Surrogate-model predictions

Formula  Method  Remark  Ideal work of separation (W$_{sep}$) [J/m^2]
Fm-3m La(110) on Fm-3m NbN(100)  ML-predicted r2SCAN+rVV10  -  2.3
ferroelectric orthorhombic HfO$_2$ (110) on SrGd$_2$O$_4$ (001)  ML-predicted r2SCAN+rVV10  -  1.8
ZrSiS (001) on TaSi$_2$ (0001)  ML-predicted r2SCAN+rVV10  -  1.2
HfW$_2$ (100) on Cu$_3$Au (100)  ML-predicted r2SCAN+rVV10  -  4.4
TiB$_2$ (10$\bar{1}$1) on PdSe$_2$ (001)  ML-predicted r2SCAN+rVV10  this method failed a lab check: work of separation  1.6
LaRhO$_3$ (110) on ScAl$_3$N$_4$ (010) [wurtzite (11-20)]  ML-predicted r2SCAN+rVV10  -  2.1
PdSi (011) on IrO$_2$ (101)  ML-predicted r2SCAN+rVV10  -  2.8
Sn (101) on BAs (111)B  ML-predicted r2SCAN+rVV10  this method failed a lab check: work of separation  1.6
hexagonal NbN (10$\bar{1}$2) on MgAl$_2$O$_4$ (100)  ML-predicted r2SCAN+rVV10  this method failed a lab check: work of separation  3.7
Bi$_2$Se$_3$ (0001) on SiO$_2$ (001) (P4$_1$2$_1$2)  ML-predicted r2SCAN+rVV10  -  0.5
Cu (100) on CuGaS$_2$ (110)  ML-predicted r2SCAN+rVV10  this method failed a lab check: work of separation  1.5
LaPd$_3$ (111) on YCu$_5$ (10$\bar{1}$0)  ML-predicted r2SCAN+rVV10  -  2.6